Calculated results with some random noise added

{"compound": "polar orthorhombic HfO2", "system": "Al_Hf substitution next to Zr on the Hf site", "method": "approximate HSE06", "remark": "the host may rearrange around Al_Hf–Zr_Hf(+2); the host may rearrange around Al_Hf(+1)", "binding energy of the pair in charge state +2 [eV]": -0.12}
{"compound": "Ge-I", "system": "B on the Ge sublattice directly beside S substituting for Ge", "method": "approximate HSE06", "energy lowering upon pairing, B_Ge(-1) + S_Ge(+2) → B_Ge–S_Ge(+1) [eV]": 0.14}
{"compound": "bixbyite Sc2O3", "system": "nearest-neighbor pair of substitutional Si on the Sc sublattice and a Si_Sc substitution", "method": "approximate HSE06", "neutral binding energy [eV]": 1.18}
{"compound": "α-Al2O3", "space_group": "R-3c", "system": "complex of a N_O substitution and substitutional N on the O sublattice", "method": "approximate HSE06", "binding energy of the complex formed via N_O(+1) + N_O(+1) → N_O–N_O(+2) [eV]": 2.95}
{"compound": "α-quartz SiO2", "system": "complex of substitutional tin on the silicon sublattice and a Cu_i interstitial", "method": "approximate HSE06", "neutral complex dissociation energy [eV]": 2.28}
{"compound": "diamond cubic Si", "system": "Te at a site normally held by Si and one Sn atom in place of a host Si atom side by side", "method": "approximate HSE06", "association energy for Sn_Si(0) + Te_Si(0) → Sn_Si–Te_Si(0) [eV]": 0.33}
{"compound": "sinoite (Si2N2O)", "system": "F on O's site next to a vacancy of Si", "method": "approximate HSE06", "remark": "F_O–v_Si(-3) may not be converged; the host may rearrange around v_Si(-2); v_Si can rearrange into a lower defect", "binding energy (positive if they attract) (F_O(-1) + v_Si(-2) → F_O–v_Si(-3)) [eV]": 4.62}
{"compound": "wurtzite GaN", "system": "beryllium on the gallium site next to a vacant nitrogen site", "method": "approximate HSE06", "stabilization energy of the pair in Be_Ga(-1) + v_N(+3) → Be_Ga–v_N(+2) [eV]": 2.29}
{"compound": "c-In2O3", "system": "Sn_In substitution paired with an oxygen atom at an interstitial site", "method": "approximate HSE06", "binding energy (positive if they attract) (Sn_In(+1) + O_i(-2) → Sn_In–O_i(-1)) [eV]": 1.25}
{"compound": "β-Ga2O3", "system": "nearest-neighbour configuration of Cl substituting for O and Ge at a site normally held by Ga", "method": "approximate HSE06", "binding energy (positive if they attract) (Fermi level at mid-gap) [eV]": -0.94}
{"compound": "tetragonal SrTiO3", "system": "complex of a vacancy on the strontium site and a missing strontium atom", "method": "approximate HSE06", "remark": "sensitive to the host's soft mode; the perfect host can distort, which the reference lacks; v_Sr–v_Sr(-4) may not be converged", "binding energy of the -4 complex [eV]": 0.09}
{"compound": "rock-salt MgO", "system": "Ga on Mg's site next to Na on Mg's site", "method": "approximate HSE06", "neutral complex dissociation energy [eV]": 6.39}
{"compound": "monoclinic ZrO2", "system": "Si on the Zr site paired with a F_i interstitial", "method": "approximate HSE06", "remark": "Si_Zr–F_i can rearrange into a lower defect; the host may rearrange around Si_Zr–F_i(+2); F_i(+1) can rearrange into a lower defect; F_i can rearrange into a lower defect", "complex binding energy for total charge +2 [eV]": 0.61}
{"compound": "InGaZnO4", "space_group": "P2/m", "system": "first-neighbour pair formed by the In vacancy and Al substituting for Ga, an ordered alloy", "method": "approximate HSE06", "remark": "Al_Ga–v_In(-2) can rearrange into a lower defect; Al_Ga–v_In can rearrange into a lower defect", "defect-pair binding energy for Al_Ga(0) + v_In(-2) → Al_Ga–v_In(-2) [eV]": 0}
{"compound": "rutile SnO2", "system": "vacancy left by a missing O atom and the Al_Sn substitutional defect side by side", "method": "approximate HSE06", "binding energy in the neutral charge state [eV]": 2.33}
{"compound": "HfZrO4", "space_group": "Pc", "system": "Sr on Hf's site next to Y on Hf's site, an ordered alloy", "method": "approximate HSE06", "remark": "the host may rearrange around Sr_Hf(+1)", "complex binding energy, Sr_Hf(+1) + Y_Hf(-1) → Sr_Hf–Y_Hf(0) [eV]": 0.58}
{"compound": "Cu2O", "space_group": "Pn-3m", "system": "first-neighbour pair formed by the Cl-on-O substitution and the Cl_O substitutional defect", "method": "approximate HSE06", "remark": "the host may rearrange around Cl_O(-1)", "reaction energy gain for Cl_O(-1) + Cl_O(+1) → Cl_O–Cl_O(0) [eV]": 1.28}
{"compound": "zinc-blende GaP", "space_group": "F-43m", "system": "complex of O at a site normally held by P and one Te atom in place of a host P atom at nearest-neighbour separation", "method": "approximate HSE06", "remark": "the host may rearrange around O_P–Te_P(0)", "reaction energy gain for O_P(-1) + Te_P(+1) → O_P–Te_P(0) [eV]": 1.33}
{"compound": "2H-MoS2", "system": "nearest-neighbor pair of a V_Mo vacancy and substitutional Cl on the S sublattice", "method": "approximate HSE06", "neutral-state association energy [eV]": 2.32}
{"compound": "zinc-blende CdTe", "system": "one Na atom in place of a host Cd atom and P substituting for Te on neighbouring sites", "method": "approximate HSE06", "remark": "the host may rearrange around Na_Cd–P_Te(0); a lower state of Na_Cd–P_Te(0) may be missing", "binding energy in the neutral charge state [eV]": 1.08}
{"compound": "beta-SiC", "system": "H_i interstitial beside P in place of one Si atom", "method": "approximate HSE06", "pair binding energy at total charge +2 [eV]": -0.4}
{"compound": "C", "space_group": "Fd-3m", "system": "Si occupying one C site in the first coordination shell of a single As atom replacing C", "method": "approximate HSE06", "binding energy associated with As_C(0) + Si_C(0) + e⁻ → As_C–Si_C(-1) [eV]": -0.5}
{"compound": "zircon (ZrSiO4)", "system": "O vacancy immediately neighbouring La at a site normally held by Zr", "method": "approximate HSE06", "energy lowering upon pairing, La_Zr(-1) + v_O(+2) → La_Zr–v_O(+1) [eV]": 1.49}
{"compound": "A-type La2O3", "system": "nearest-neighbor pair of substitutional Sr on the La sublattice and N at an O site", "method": "approximate HSE06", "binding energy at E_F = mid-gap [eV]": -0.43}